Rough figures, taken from calculations and perturbed at random

At the approximate HSE level, a pair made of a Sc-for-Al substitution and a Sc-for-Al substitution (Sc_Al–Sc_Al) in AlN (aluminum nitride) shows a pairing energy (energy cost of separating the pair) for (Sc_Al–Sc_Al)^× from Sc_Al^× + Sc_Al^× of 0.6 eV.
According to approximate HSE, a pair made of a Si-on-C antisite defect and a Si-on-C antisite defect (Si_C–Si_C) in 4H-silicon carbide has a pairing energy (energy cost of separating the pair) for (Si_C–Si_C)^•• from Si_C^• + Si_C^• of 0.99 eV.